These calculated values have been blurred a little, so none is exact

diamond-cubic Ge [Fd-3m], C on Ge's site next to interstitial O by approximate HSE06 → Fermi-level-dependent binding energy at the valence band's top 0.6 eV